Task: estimate the ML-r2SCAN+rVV10 result for In2AlAsSe3 (Cm).
Answer: hole effective mass 0.74 mₑ

Task: estimate the ML-r2SCAN+U result for Co1 F5 K1 (C2/c).
Answer: hole effective mass 8.7 mₑ

Q: What does ML-r2SCAN+rVV10 give for C24H12B2N4O4 (P-1)?
A: The hole effective mass is 3.7 mₑ.

Task: estimate the ML-r2SCAN+U+rVV10 result for Cr1 Li5 O12 (P-1).
Answer: hole effective mass 7.2 mₑ

Q: What does ML-r2SCAN meta-GGA give for F31 Sr7 Tl6 (R3)?
A: The hole effective mass is 17.7 mₑ.

Q: What does ML-r2SCAN+U give for La5 Ni1 O16 W3 (P-1)?
A: The hole effective mass is 10.5 mₑ.

Task: estimate the ML-r2SCAN meta-GGA result for As1 Mg1 Na1 O4 (Pnma).
Answer: hole effective mass 3.9 mₑ

Q: What does ML-r2SCAN meta-GGA give for B1 Ge2 La1 O7 (R-3)?
A: The hole effective mass is 4.7 mₑ.

Q: What does ML-r2SCAN meta-GGA give for Ba7 O48 Ru16 V1 (P31m)?
A: The hole effective mass is 10.3 mₑ.

Task: estimate the ML-r2SCAN meta-GGA result for Bi1 Cl8 Na1 Pd2 (I422).
Answer: hole effective mass 4.3 mₑ

Q: What does ML-r2SCAN+rVV10 give for Ca2 Hf3 S8 (C2/m)?
A: The hole effective mass is 1.17 mₑ.

Q: What does ML-r2SCAN+rVV10 give for Al2 Se4 Sr1 (I-42m)?
A: The hole effective mass is 0.95 mₑ.